Q: What does ML-DFT-r2SCAN give for HfCrNi2 (Pmma, no. 51)?
A: The density ρ is 10.5 g/cm³.